Machine-learning estimates, not calculations

According to ML-predicted r²SCAN+rVV10, a Cmcm CaTi2O4 (001)/Fm-3m K2PtCl6 (100) junction (remark: this method failed a lab check: work of separation) has a work of separation per unit area of 1.7 J m-2.

At the ML-predicted r²SCAN+rVV10 level, a P42/mnm SnO2 (101)/R-3c AlF3 (0001) junction shows a work of separation per unit area of 1.5 J m-2.

According to ML-predicted r²SCAN+rVV10, R-3c LaCuO3(11-20) on Pnma CaSnO3(100) (remark: this method failed a lab check: work of separation) has a work of separation per unit area of 2.7 J m-2.

According to ML-predicted r²SCAN+rVV10, a Fm-3m LaS (100)/I-4 ZnAl2Te4 (100) junction (remark: this method failed a lab check: work of separation) has a work of separation per unit area of 0.8 J m-2.

According to ML-predicted r²SCAN+rVV10, Fm-3m Pd(111) on P63mc CdS(0001)A (remark: this method failed a lab check: work of separation) has a work of separation per unit area of 1.8 J m-2.

At the ML-predicted r²SCAN+rVV10 level, Nb (110) on an α-cristobalite-type SiO2 (001) substrate (remark: this method failed a lab check: a work of adhesion's change between two substrates) shows an interface separation energy of 2.9 J m-2.

According to ML-predicted r²SCAN+rVV10, TiAl (101) on a CaSnO3 (001) substrate (remark: this method failed a lab check: a work of adhesion's change between two substrates) has an interface separation energy of 3.5 J m-2.

At the ML-predicted r²SCAN+rVV10 level, Cmcm TiSi2(001) on P-3m1 SrMg2As2(10-11) (remark: this method failed a lab check: work of separation) shows a work of separation per unit area of 0.9 J m-2.

According to ML-predicted r²SCAN+rVV10, an I4/mcm Zr2Ni (211)/Fm-3m Ag (100) junction has a work of separation per unit area of 2.8 J m-2.

According to ML-predicted r²SCAN+rVV10, I4/mmm NbGa3(112) on Fm-3m TmN(100) (remark: this method failed a lab check: work of separation) has a work of separation per unit area of 1.7 J m-2.

According to ML-predicted r²SCAN+rVV10, a P6/mmm YSi2 (11-20)/P42/mnm TaO2 (110) junction has a work of separation per unit area of 1.5 J m-2.

At the ML-predicted r²SCAN+rVV10 level, Im-3m Fe(110) on Pn-3m SiC2N4(110) (remark: this method failed a lab check: work of separation) shows a work of separation per unit area of 0.7 J m-2.

According to ML-predicted r²SCAN+rVV10, an I41md TaP (001)/P63/m Ca5P3O12F (11-20) junction (remark: this method failed a lab check: work of separation) has a work of separation per unit area of 1.5 J m-2.

According to ML-predicted r²SCAN+rVV10, P6/mmm YCo5(10-10) on R-3c Ga2O3(01-12) (remark: this method failed a lab check: work of separation) has a work of separation per unit area of 2.4 J m-2.

At the ML-predicted r²SCAN+rVV10 level, a P63/mmc Ru (0001)/Pnma GeS (100) junction (remark: this method failed a lab check: work of separation) shows a work of separation per unit area of 2.2 J m-2.

According to ML-predicted r²SCAN+rVV10, a Pm-3m LaMg (100)/Fm-3m Pt (100) junction has a work of separation per unit area of 4.8 J m-2.